Surrogate-model predictions

wurtzite AlN, K_i-K_i pair by surrogate HSE06 => defect-pair binding energy for K_i(-1) + K_i(+1) → K_i–K_i(0) 1.23 eV
GaSb, W on Ga moving with a neighbouring V_Ga [-2], zinc-blende by ML-estimated HSE06 => migration barrier 2.04 eV
ZnTe (space group F-43m), complex of a carbon atom occupying a tellurium site and niobium replacing a zinc atom by ML-HSE06 => binding energy (Fermi level at the valence band's top) 0.55 eV
wurtzite ZnO, nearest-neighbour pair of C on the O sublattice and C on the O sublattice by surrogate HSE06 => energy released by the reaction C_O(+1) + C_O(+2) → C_O–C_O(+3) 3.54 eV
diamond (C), first-neighbour pair formed by the Cl_C substitutional defect and one O atom in place of a host C atom by ML-HSE06 => binding energy (positive if they attract) (Cl_C(0) + O_C(-1) → Cl_C–O_C(-1)) 6.42 eV
BN (space group F-43m), Y at a B site next to an extra, interstitial Be atom by ML-estimated HSE06 => stabilization energy of the pair in Y_B(0) + Be_i(0) → Y_B–Be_i(0) 1.01 eV
diamond-cubic Ge (space group Fd-3m), Bi substituting for Ge next to substitutional Ta on the Ge sublattice by ML-predicted HSE06 => reaction energy gain for Bi_Ge(+1) + Ta_Ge(+1) + 2 e⁻ → Bi_Ge–Ta_Ge(0) 0.32 eV
theta-Al2O3 (space group C2/m), nearest-neighbor pair of the Al vacancy and substitutional P on the Al sublattice by ML-estimated HSE06 => energy gain upon P_Al(+2) + v_Al(-3) → P_Al–v_Al(-1) 3.18 eV
3C-SiC, one Cl atom in place of a host C atom and one Cl atom in place of a host C atom on neighbouring sites by ML-HSE06 (remark: shallow levels aren't counted) => energy of the +6/+4 transition above the valence band top 0.26 eV
silicon, Ag on Si's site next to interstitial Si by ML-estimated HSE06 (remark: shallow levels aren't counted) => ε(+1/0) above the valence band maximum 0.67 eV
rhombohedral LaAlO3, Pt interstitial carrying total charge 0 by surrogate r2SCAN => activation energy for migration 1.46 eV
hexagonal La2O3, hafnium in place of one lanthanum atom beside carbon in place of one oxygen atom by ML-estimated HSE06 => complex binding energy with E_F at mid-gap 0.59 eV
m-HfO2, Sc_Hf-Si_Hf complex by ML-predicted HSE06 => reaction energy gain for Sc_Hf(-1) + Si_Hf(+1) → Sc_Hf–Si_Hf(0) 0.54 eV
bulk 2H-MoS2, complex of a Be atom occupying a Mo site and a vacancy on the S site by ML-predicted HSE06 => binding energy (positive if they attract) (Be_Mo(-2) + v_S(0) → Be_Mo–v_S(-2)) 0.91 eV
CdTe, interstitially diffusing C in charge state -1, zinc-blende by ML-HSE06 => migration barrier 0.87 eV
beta-Si3N4, single P atom replacing Si adjacent to Ag occupying one Si site by ML-predicted HSE06 => charge-neutral pair binding energy 4.87 eV
Hf0.5Zr0.5O2 in hafnia's polar orthorhombic form, with Hf and Zr in alternate (001) planes, one Ti atom in place of a host Hf atom as a nearest neighbour of P on the Hf sublattice by ML-HSE06 => charge-neutral pair binding energy 1.16 eV
ZB InP, In vacancy beside O replacing a P atom by surrogate HSE06 (remark: shallow levels aren't counted) => 0/-1 level relative to the VBM 0.43 eV
beta-Ga2O3, C_i-Li_i pair by ML-estimated HSE06 => binding energy associated with C_i(+2) + Li_i(+1) → C_i–Li_i(+3) -0.51 eV
zinc-blende SiGe, Sb_Si-Se_Ge complex, an ordered alloy by ML-estimated HSE06 => binding energy of the 0 complex 0.86 eV
2H-tungsten diselenide, vanadium interstitial defect neighboring a substitutional chlorine impurity at the selenium site by surrogate HSE (remark: shallow levels aren't counted) => (2+/+) CTL above the VBM 0.75 eV
zinc-blende GaAs (space group F-43m), B_Ga-Mn_i complex by estimated HSE06 => charge-neutral pair binding energy 0.21 eV
alpha-quartz SiO2 (space group P3221), Al on Si's site next to interstitial O by ML-HSE06 (remark: shallow levels aren't counted) => energy of the 0/-1 transition above the valence band top 2.78 eV
bixbyite In2O3, Ca on the In site beside Be replacing an In atom by ML-predicted HSE06 (remark: shallow levels aren't counted) => transition level above valence band (0/-1) 1.51 eV